Estimated by a model fitted to DFT

P-6m2 NbN(10-12) covered by Pm-3m TiTc(110) was studied in estimated r2SCAN+rVV10, where its ideal work of separation equals 4.37 J m⁻².

P213 CoSi(110) on Fd-3m Si(110) was studied in estimated r2SCAN+rVV10 (remark: this method failed a lab check: work of separation), where its ideal work of separation equals 2.44 J m⁻².

P4_2/ncm AuBr(001) covered by Fm-3m TaN(100) was studied in estimated r2SCAN+rVV10 (remark: this method failed a lab check: work of separation), where its ideal work of separation equals 0.64 J m⁻².

Pm-3m ZrRu(110) on Cmcm TiSi2(001) was studied in estimated r2SCAN+rVV10, where its ideal work of separation equals 3.6 J m⁻².

Pnma LaGaO3(001) covered by P6_3/mmc Ta2AlC(0001) was studied in estimated r2SCAN+rVV10 (remark: this method failed a lab check: work of separation), where its ideal work of separation equals 2.9 J m⁻².

I4_1/amd Sn(110) covered by P4/mmm CoPt(001) was studied in estimated r2SCAN+rVV10, where its ideal work of separation equals 3.1 J m⁻².

P-6m2 NbN(10-10) covered by P6_3/mmc Ti2InN(10-10) was studied in estimated r2SCAN+rVV10, where its ideal work of separation equals 2.2 J m⁻².

Within estimated r2SCAN+rVV10, Fm-3m SrTe(100) covered by Fm-3m ThGe(100) (remark: this method failed a lab check: work of separation) is found to have an ideal work of separation of 0.56 J m⁻².

P6_3/mmc Ti(10-10) covered by P-6m2 NbN(10-10) was studied in estimated r2SCAN+rVV10, where its ideal work of separation equals 4.35 J m⁻².

R-3m RbSmS2(10-14) covered by F-43m InSb(110) was studied in estimated r2SCAN+rVV10, where its ideal work of separation equals 0.4 J m⁻².

Within estimated r2SCAN+rVV10, a V(110)/ε-TaN-type TaN(10−11) stack (remark: this method has passed no lab check, and failed one on pairs that react) is found to have an ideal work of separation of 4.63 J m⁻².

R-3m NaInS2(10-14) covered by Pnma Sb2S3(101) was studied in estimated r2SCAN+rVV10, where its ideal work of separation equals 0.31 J m⁻².

Fd-3m LaNi2(110) on Fm-3m ScS(100) was studied in estimated r2SCAN+rVV10, where its ideal work of separation equals 1.68 J m⁻².

P-3m1 Ag2BaS2(0001) covered by Fm-3m ZrN(100) was studied in estimated r2SCAN+rVV10 (remark: this method failed a lab check: work of separation), where its ideal work of separation equals 1.05 J m⁻².

Within estimated r2SCAN+rVV10, Pnma NiSi(111) covered by I4/mmm Gd2BiO2(101) is found to have an ideal work of separation of 1.68 J m⁻².

Pnma SrNbO3(100) covered by P6/mmm YbSi2(10-11) was studied in estimated r2SCAN+rVV10, where its ideal work of separation equals 1.77 J m⁻².

I4/mmm In(001) covered by P-3m1 Sb2Te(0001) was studied in estimated r2SCAN+rVV10, where its ideal work of separation equals 0.5 J m⁻².

Within estimated r2SCAN+rVV10, P4/mbm RbAlF4(001) covered by P-1 HfZrO4(001) [baddeleyite (001)] is found to have an ideal work of separation of 0.21 J m⁻².

Within estimated r2SCAN+rVV10, I-43d Y2C3(110) covered by Pm-3m LaMg(110) is found to have an ideal work of separation of 2.05 J m⁻².

Within estimated r2SCAN+rVV10, F-43m GaP(110) covered by Pnma Ir2Si(001) (remark: this method failed a lab check: work of separation) is found to have an ideal work of separation of 2.71 J m⁻².

Fm-3m Ni(100) on P21212 Pd7Se4(010) was studied in estimated r2SCAN+rVV10, where its ideal work of separation equals 2.9 J m⁻².

Within estimated r2SCAN+rVV10, Pca2_1 HfO2(100) covered by R-3 NiTiO3(10-11) is found to have an ideal work of separation of 1.72 J m⁻².

Within estimated r2SCAN+rVV10, Cmce BaSiN2(010) covered by I4/mmm TiGa3(001) (remark: this method failed a lab check: work of separation) is found to have an ideal work of separation of 0.53 J m⁻².

Fm-3m Ag(110) covered by Pm-3m ScRh3(110) was studied in estimated r2SCAN+rVV10, where its ideal work of separation equals 3.44 J m⁻².

Cmcm Sr2Ta2O7(010) covered by I-4 Zr3Te(100) was studied in estimated r2SCAN+rVV10 (remark: this method failed a lab check: work of separation), where its ideal work of separation equals 1.48 J m⁻².

Within estimated r2SCAN+rVV10, Pm-3m HoTl(100) on P63/mmc Pm(0001) is found to have an ideal work of separation of 2.25 J m⁻².

P-3m1 La2O2S(01-11) covered by Cmcm CrB(111) was studied in estimated r2SCAN+rVV10 (remark: this method failed a lab check: work of separation), where its ideal work of separation equals 1.53 J m⁻².

Cmcm YGe(001) covered by P6_3/mmc Dy(0001) was studied in estimated r2SCAN+rVV10, where its ideal work of separation equals 2.01 J m⁻².

a Zn(0001)/graphite-type C(0001) stack was studied in estimated r2SCAN+rVV10 (remark: this method failed its lab check), where its ideal work of separation equals 0.31 J m⁻².

Cmce Ga(111) covered by C2/m CuAl(11-2) was studied in estimated r2SCAN+rVV10, where its ideal work of separation equals 2.2 J m⁻².

Within estimated r2SCAN+rVV10, Fm-3m KCl(100) covered by I4/mcm KN3(001) is found to have an ideal work of separation of 0.29 J m⁻².

Within estimated r2SCAN+rVV10, I-42d AgAlTe2(101) covered by I4/mcm Zr2Si(001) (remark: this method failed a lab check: work of separation) is found to have an ideal work of separation of 2.16 J m⁻².